Machine-learning estimates for known or invented materials (not simulated directly):

According to ML-r2SCAN, triclinic CaYSi₄N₇ (P1̄, No. 2) (at a temperature of 300 K) has a CV per unit volume of 2.20 MJ/(m³ K).
At the ML-r2SCAN level, monoclinic Cs₅ReO₆ (C2/m, No. 12) shows a vibrational zero-point energy of 41.7 meV per atom.
According to ML-r2SCAN, Dy2Zn2Ga3 (Cmcm) has an imaginary dielectric function ε2 (interband only) at 1.25 eV of 25.4.
At the ML-r2SCAN level, monoclinic AuZn₂Si₂ (P2₁/m, No. 11) shows a lowest volume plasmon energy Ep of 14.8 eV.
At the ML-r2SCAN level, tetragonal La₂MgPd₃Ga₄ (P4̄m2, No. 115) shows a product of bulk resistivity and mean free path (ρ0λ) along the optimal axis of 10.3 ×10⁻¹⁶ Ω m².
At the ML-r2SCAN level, orthorhombic Sr₈IrPt₂Li (Cmmm, No. 65) shows an imaginary dielectric function ε2 (interband only) at 5 eV of 2.78.
At the ML-r2SCAN+rVV10 and r2SCAN level, Mg8Te7S (P-43m) shows a largest piezoelectric energy harvesting (PEH) figure of merit of 0.55 GPa.
According to ML-r2SCAN+rVV10, orthorhombic Cs₂MnMoS₄ (Fddd, No. 70) has a spacing between the uppermost valence band and the next one of like spin of 0.016 eV.
According to ML-r2SCAN, monoclinic Ti₄TaHf (C2/m, No. 12) has a DOS at the Fermi level (SOC included) of 1.23 per eV per atom.
At the ML-vdW-DF3-opt2 level, UTi9CoS4 (I4/mmm) shows a total DOS at the Fermi energy of 0.80 per eV per atom.
At the ML-r2SCAN level, rhombohedral Sc₄PdPt₂Zn (R3̄m, No. 166) shows an imaginary dielectric function ε2 (interband only) at 2 eV of 5.93.
At the ML-r2SCAN level, Ba4Ir7As6 (Im-3m) shows an arithmetic mean of the phonon frequencies of 123 cm-1.
According to ML-r2SCAN with HSE06 band edges, a Va_V center in monoclinic V₂Si₂O₉ (P2₁/c, No. 14) (growth conditions giving the lowest defect formation energy) (remark: further charges may be stable) has a ΔEf(q = +2) with the Fermi energy at the VBM of 3.74 eV.
At the ML-r2SCAN level, Hf4Zn7InGa2Ag3 (R-3m) shows a lowest volume plasmon energy Ep of 13.7 eV.
According to ML-r2SCAN, orthorhombic Br₂MgAu (Amm2, No. 38) has an estimated Eg (with SOC) of 0.31 eV.
According to ML-r2SCAN+rVV10 and r2SCAN, rhombohedral CdLaPTe (R3m, No. 160) has a frequency of the strongest IR mode of 222 cm-1.